# Surrogate-model predictions for known or invented materials (not simulated directly)

## ordered InSe0.5S2.5(101) surface [#62]
ML-r2SCAN+rVV10 results
ionization potential: 5.80 eV

## CsMn2P6O18 [#2]
ML-DFT-HSE06 results
clamped-ion dielectric permittivity ε(∞): 2.76

## hexagonal Co(10-10)/fluorite CaF2(111)
ML-r2SCAN+rVV10 with HSE06 band edges results
remark: this method failed a lab check
n-type barrier height: 3.49 eV

## Hf3AlV3Ga2C3 [#38]
ML-r2SCAN, quasi-harmonic to first order results
r²SCAN orientation-averaged coefficient of linear thermal expansion at 300 K: 7.3 ×10⁻⁶ K⁻¹

## Cu(PH3)2Br [#15]
ML-r2SCAN+rVV10 results
bulk elastic modulus: 13.8 GPa

## Ba3Ta4O12(201) surface [#123]
ML-DFT-r2SCAN results
γ_surf: 1.26 J m-2

## amorphous Y82N18 oxide
ML-r2SCAN+rVV10 results
remark: a learned potential made the glass
formation energy per atom: -3.54 eV atom⁻¹

## K solute in Ta at 550 K
ML-DFT-r2SCAN results
ΔG_seg (bulk → GB): -1.77 eV